crystal, symmetry, theory, result
K4EuP2S8, No. 14, ML-r²SCAN+rVV10, average electron effective mass 1.96 m₀
Ag3VSe4, No. 215, ML-r²SCAN, estimated electronic band gap 0.83 eV